None of the values below was calculated or measured; each is a machine-learned estimate of what the named method would yield. Some random noise has been added.

Within ML-predicted r2SCAN, the relaxed work of separation (cost per unit area of detaching the film, with the impurity on the more favourable face) for Au(111)/OsO2(110) (rutile structure) with Ti at 1/3 monolayer coverage between film and substrate (remark: not checked against measurements) comes to 1.3 J/m2.
ML-predicted r2SCAN+rVV10 predicts the work of separation (relaxed, with the impurity staying on whichever surface gives the lower energy) for the Mo(110)/baddeleyite-type HfO2(111) stack with 8.2e14 atoms/cm² of S between the layers (remark: this method failed a lab check: a work of adhesion's change between two substrates) to be 0.5 J/m².
Method: ML-predicted r2SCAN+rVV10; property: relaxed work of separation; structure: a film of Pt(111) on La-ended La2SiO5(010) (X1 oxyorthosilicate structure) with O at 0.20 monolayer coverage at the interface (remark: this method failed a lab check: a work of adhesion's change between two substrates); value: about 1.3 J/m².
For an overlayer of In(101) on Al-ended 211 MAX-type Ta2AlC(0001) with 0.70 ML of Cr at the buried interface (remark: this method has passed no lab check, and failed one on pairs that react), the relaxed work of adhesion at the ML-predicted r2SCAN+rVV10 level of theory is 2.43 J/m².
We report the ML-predicted r2SCAN film-substrate work of separation (including relaxation, with the impurity remaining on the surface where it is more stable) for the Ga(010)/TiO2(110) (rutile structure) boundary decorated with Cl at a coverage of 0.33 ML (remark: not checked against measurements) as 0.59 J/m².
System: the Pd(111)/OsO2(110) (rutile structure) stack with a sheet density of 6.6e14 Cl atoms per cm² between the layers (remark: not checked against measurements); functional: ML-predicted r2SCAN; work of separation (relaxed, with the impurity staying on whichever surface gives the lower energy): 0.6 J/m².
Based on ML-predicted r2SCAN+rVV10, the relaxed adhesion energy (work per area to split the interface, minimized over which surface keeps the impurity) for a layer of Ir(111) on a substrate of delafossite-type PtCoO2(01-12) with a sheet density of 1.2e15 Cl atoms per cm² sandwiched between them (remark: this method has passed no lab check, and failed one on pairs that react) is estimated at 1.08 J/m2.
The ML-predicted r2SCAN prediction for the relaxed interfacial work of separation of Al3Sc(111) bonded to WSi-ended W5Si3-type W5Si3(110) with 6.0e14 H atoms per square centimetre in between (remark: not checked against measurements) is about 2.34 J/m2.
Our ML-predicted r2SCAN+rVV10 estimate of the relaxed work of separation (cost per unit area of detaching the film, with the impurity on the more favourable face) for Bi(0001) bonded to W-ended W2B(001) (CuAl2 structure) with 8.1e14 atoms/cm² of H in between (remark: this method has passed no lab check, and failed one on pairs that react) is 1.9 J/m².
For the work of separation after relaxation for an interface holding Cl impurities at 4.2e14 cm⁻² between Pb(111) and β-YF3-type YF3(111) (remark: not checked against measurements), the ML-predicted r2SCAN value is about 0.43 J/m².
ML-predicted r2SCAN+rVV10 puts the work of separation after relaxation for Au(111) in contact with BaSO4(100) (baryte structure) across an interface containing Mg at 11.2 atoms per nm² (remark: this method failed a lab check: a work of adhesion's change between two substrates) at 0.6 J/m².
The predicted work of adhesion (energy per area to part the interface into relaxed surfaces, leaving the impurity where the energy is lower) for Bi(0001) bonded to Ta-ended Ta2AlC(0001) (211 MAX structure) with S impurities at 1.1e15 cm⁻² in between (remark: not checked against measurements), using ML-predicted r2SCAN, is 0.1 J/m2.
